# Learned estimates of DFT results (not calculations)

ML-HSE06 run on triclinic MgScZr₂O₅N (P1) finished: estimated electronic band gap = 4.71 eV
ML-HSE06 run on trigonal BaCa₂Cl₆ (P-31m) finished: estimated electronic band gap = 7.01 eV
ML-HSE06 run on In2Sb(SO4)F3 (Cmce) finished: estimated electronic band gap = 4.04 eV
ML-DD-RSH-CAM with spin-orbit coupling run on rhombohedral GaTaF₆ (R-3) finished: estimated electronic band gap = 7.44 eV
ML-HSEsol run on rhombohedral B₄SiS₈ (R3m) finished: estimated electronic band gap = 1.57 eV
ML-HSEsol run on orthorhombic RbGe₃As₃ (Pnma) finished: estimated electronic band gap = 1.27 eV
ML-HSE06 run on orthorhombic K₈SiGe₃Pt₆Au₂ (Cmcm) finished: estimated electronic band gap = 0.57 eV
ML-HSE06 run on rhombohedral Cu₂Pt₃Ge (R-3m) finished: estimated electronic band gap = 0.00 eV
ML-HSE06 run on tetragonal NiAg₂Au₉ (P4/mmm) finished: estimated electronic band gap = 0.00 eV
ML-HSE06 run on Sr2La2CuMnO8 (C2/m) finished: estimated electronic band gap = 1.63 eV
ML-HSE06 run on hexagonal SnMn₃O₈ (P6₃mc) finished: estimated electronic band gap = 3.07 eV
an ML model of an optimally tuned hybrid with spin-orbit coupling run on triclinic CsRbTiTe₃ (P-1) finished: estimated electronic band gap = 1.92 eV
ML-HSE06 run on rhombohedral Cs₁₂At₆SeS₂ (R-3m) finished: estimated electronic band gap = 2.75 eV
ML-HSE06 run on Al2Se2BrCl (Cm) finished: estimated electronic band gap = 3.78 eV
ML-HSE06 run on WP2O6 (P21/m) finished: estimated electronic band gap = 2.23 eV
ML-HSE06 run on cubic Cs₂ReBr₆ (Fm-3m) finished: estimated electronic band gap = 2.72 eV
ML-HSE06 run on monoclinic C₁₄H₂₀Cl₂N₂Na₂O₇S₂ (C2) finished: estimated electronic band gap = 4.72 eV
ML-HSE06 run on tetragonal Nb₂In₆Sn₃Se₂₁ (P-4) finished: estimated electronic band gap = 1.40 eV
ML-HSE06 run on rhombohedral La₄Al₃Ga₄Mo₃O₈ (R-3m) finished: estimated electronic band gap = 0.00 eV
ML-HSE06 run on rhombohedral Ni₂Rh₃P₆TeO₂₄ (R3) finished: estimated electronic band gap = 0.40 eV
ML-HSE06 run on Rb3Y2U4Tl3S12 (C2/m) finished: estimated electronic band gap = 0.95 eV
ML-HSE06 run on TiBe3C5N10 (P6422) finished: estimated electronic band gap = 2.35 eV
ML-HSE06 run on Fr2AgIrF6 (Fm-3m) finished: estimated electronic band gap = 3.59 eV
ML-HSE06+D3 run on monoclinic RuW₇Se₁₆ (Cm) finished: estimated electronic band gap = 0.97 eV
ML-HSE06 run on monoclinic MgLa₂F₈ (C2/m) finished: estimated electronic band gap = 9.13 eV
ML-HSE06 run on monoclinic Cd₆NiO₂ (C2/c) finished: estimated electronic band gap = 0.00 eV
ML-HSE06 run on hexagonal Ca₂Te₄Pt₂W (P-6m2) finished: estimated electronic band gap = 0.00 eV
ML-HSE06 run on triclinic LiH₃₃C₂₉O₈ (P-1) finished: estimated electronic band gap = 3.70 eV
ML-HSE06 run on orthorhombic K₃NpO₄ (Cmmm) finished: estimated electronic band gap = 3.20 eV
ML-HSE06 run on Cu5Se3 (P21212) finished: estimated electronic band gap = 0.00 eV
ML-HSE06 run on CaZrTa2TiPt2O14 (I212121) finished: estimated electronic band gap = 3.03 eV
ML-DD-RSH-CAM with spin-orbit coupling run on monoclinic KRbIn₂As₂ (C2/m) finished: estimated electronic band gap = 0.86 eV